Wherever a method is named below, the value is a machine-learned estimate of what it would give, not a calculation or measurement. Some random noise has been added.

Question: For interstitial Ni next to an interstitial Zr atom in Ge (Fd-3m), what is the association energy (energy released on pairing, with all species neutral) in surrogate HSE06? Answer: 0.94 eV.
The surrogate HSE06 result for the interstitial detachment energy (cost of moving the added interstitial far from the cluster, all species neutral) of Si (Fd-3m) containing an extra Al atom between lattice sites attached to a complex of one vacancy and four Bi on adjoining lattice sites is 1.3 eV.
In this work, the relaxed separation energy per unit area for Sn(100) on ZrN(110) (rock salt structure) with 0.85 ML of N where the two meet (remark: this method has passed no lab check, and failed one on pairs that react) at the surrogate r2SCAN+rVV10 level is 1.5 J/m².
Result for an extra B atom between lattice sites and Zn on the Ce sublattice in adjacent positions in the CeO2 lattice, surrogate HSE06 level, pair binding strength (energy by which the neutral pair lies below its separate neutral constituents): 5.36 eV.
The surrogate r2SCAN number for the work of separation (relaxed, with the impurity staying on whichever surface gives the lower energy) of the NiAl(110)/MoSi2(001) (molybdenum disilicide structure) interface with H at a coverage of 0.70 ML (remark: not checked against measurements) is 1.1 J/m2.
The surrogate r2SCAN value of the interfacial segregation energy for Te on a host lattice site at the YH2/Si(001) interface (remark: an idealized interface) is -2.5 eV.
